film of orthorhombic nickel monosilicide (001) on rhombohedral alumina(0001) by ML-r2SCAN+rVV10 => interface dipole barrier 1.1 eV